Approximate values from a learned model (not simulated directly)

We ran ML-r2SCAN with HSE06 band edges on a vacancy on the Si sublattice in monoclinic FeLi<sub>3</sub>Si<sub>2</sub>O<sub>7</sub> in P2<sub>1</sub>, monoclinic (at the defect's most favorable μ limit) (remark: further charges may be stable) and found that its formation energy for E<sub>F</sub> in the middle of the band gap is 5.76 eV.